Estimated by a model fitted to DFT

surrogate r2SCAN+rVV10 predicts that P4/nmm ZrSiS(001) on Fd-3m Bi2Ru2O7(110) has a work of separation of 1.5 J/m².